Crystal & Symmetry & Case & Theory & Frequency below which heat is carried (90%) [cm-1] \\
\hline
lanthanum magnesium zinc phosphide LaMg2ZnP3 & P63/mmc & absolute temperature 300 K & ML-r2SCAN meta-GGA & 167 \\
Ba2Ca2BiAsO & I4mm & absolute temperature 300 K & ML-r2SCAN+rVV10 & 171 \\
PtSi2S6 & R3 & absolute temperature 300 K & ML-r2SCAN+rVV10 & 115 \\
Rb3BSb2 & C2/c & at 300 K & ML-r2SCAN+rVV10 & 60 \\
aluminum indium gallium oxide Al2In2Ga2O9 & P-3c1 & absolute temperature 300 K & ML-r2SCAN+U & 183 \\
CsZn2(AlO3)Cl2 & R32 & absolute temperature 300 K & ML-r2SCAN meta-GGA & 219 \\
MgHgTe2 & P21/c & at 300 K & ML-r2SCAN+rVV10 & 86 \\
MnIn14Te35S & P21 & at 300 K & ML-r2SCAN+rVV10 & 51 \\
Be2SiON2 & I-4m2 & absolute temperature 300 K & ML-r2SCAN meta-GGA & 466 \\
yttrium ruthenium telluride Y2RuTe6 & P21/c & absolute temperature 300 K & ML-r2SCAN meta-GGA & 92 \\
V3OF11 & P21 & absolute temperature 300 K & ML-r2SCAN+U & 312 \\
zinc scandium yttrium oxide ZnScYO4 & P21 & absolute temperature 300 K & ML-r2SCAN meta-GGA & 184 \\
Ba3AsN & P63/mmc & absolute temperature 300 K & ML-r2SCAN+rVV10 & 257 \\
SrV2SiO8 & Fm-3m & at 300 K & ML-r2SCAN meta-GGA & 378 \\
NiV2SiO8 & P-3 & absolute temperature 300 K & ML-r2SCAN meta-GGA & 221 \\
CdGa4Sb4S & R3m & absolute temperature 300 K & ML-r2SCAN meta-GGA & 80 \\